A fitted model's guesses (not first-principles results)

ML-r²SCAN+rVV10 run on 2L-V2Te3 (remark: this method failed a lab check) finished: work of adhesion = 0.34 J m⁻²
an ML model of a learned potential run on germanium-silicon-tellurium-selenium glass (14 at.% Ge, 11 at.% Si, 23 at.% Te and 52 at.% Se) finished: mass density (ρ) = 4.1 g cm⁻³
ML-r²SCAN+rVV10 run on orthorhombic copper barium tin sulfide (BaCu2SnS4) (C2221), (010)-oriented surface, from the bulk band edges finished: ionisation energy = 3.8 eV
ML-r²SCAN+rVV10 run on AgMg(110) on InTaO4(−111) (wolframite structure) (remark: this method failed a lab check) finished: interfacial work of separation = 1.5 J m⁻²
ML-r²SCAN+rVV10 with HSE06 band edges run on Pr2O2Se(01-11)/Cs2TeCl6(111) heterostructure (remark: 4f levels left out) finished: valence band offset (film relative to the substrate) = 2.1 eV
ML-DFT-r2SCAN run on hexagonal AsO (P-62m) finished: formation enthalpy = -0.8 eV per atom
ML-r²SCAN+rVV10 run on Zr16.5La11Y9.2O63.3 glass (remark: a learned potential made the glass) finished: Young's modulus (Y) = 111 GPa
ML-r²SCAN+rVV10 with HSE06 band edges run on NiTe2/ML GaSe (remark: this method failed a lab check) finished: φBn = 1.2 eV
an ML model of a dielectric-dependent hybrid+SOC run on K0.5Ag0.5NbO3/KNbO3 heterojunction (substrate: PbSnO3(001)) (remark: this method failed a lab check) finished: conduction band offset (second layer relative to the first layer) = -0.1 eV
ML-DFT-r2SCAN run on La3WO6Cl3 (P1) finished: static dielectric constant κ = 19
ML-DFT-r2SCAN run on B20.6Ti16.2O63.2 glass (remark: a learned potential made the glass) finished: total dielectric constant (electronic + ionic) = 11
ML-DFT-HSE06 run on orthorhombic ErO3Rh (Cmcm) (remark: 4f levels left out) finished: predicted energy band gap = 3.1 eV
ML-r²SCAN+rVV10 run on Cu3NbSe4(110)/Li3NbO4(110) (remark: this method failed a lab check) finished: interfacial work of separation = 0.7 J m⁻²
ML-DFT-r2SCAN run on Al31.5Na14.2O54.3 glass (remark: a learned potential made the glass) finished: total dielectric constant (electronic + ionic) = 8
ML-DFT-r2SCAN run on molybdenum (Mo), dilute Rh impurity finished: ΔH_sol (elemental solute reference) = 0.6 eV
ML-r²SCAN+rVV10 run on cubic Br27Cs7K14 (Pa-3) finished: formation enthalpy = -1.8 eV per atom
ML-HSE06+SOC run on Al0.25Ga0.75As0.875P0.125/GaAsP (P fraction 0.6875) heterojunction (substrate: AlAs0.9375P0.0625(001)) (remark: this method failed a lab check) finished: conduction band offset (second layer relative to the first layer) = -0.1 eV
ML-DFT-r2SCAN run on orthorhombic CuP (Cmcm), neutral copper-site vacancy (V_Cu), Cu-rich finished: formation energy E_f = 0.5 eV
ML-DFT-r2SCAN run on orthorhombic Al4Ni5Zn (Pmmm) finished: shear modulus μ = 69 GPa
ML-DFT-HSE06 run on triclinic Li2O2Ra (P-1) finished: predicted energy band gap = 4.3 eV
ML-r²SCAN with HSE06 band edges run on diamond(110)–RuB2 interface (remark: this method failed a lab check) finished: φBn = 4.5 eV
ML-evGW0 run on tetragonal K2PPb7PdTe9 (I4cm) finished: predicted energy band gap = 0.6 eV
ML-r²SCAN+rVV10 run on trigonal Ca4S9Zn3Zr (P-31m) finished: hole effective mass mp* = 1.0 m_e
ML-DFT-HSE06 run on La2Sn2O5 (Pbam), (110) surface, from the bulk band edges finished: ionisation energy = 4.6 eV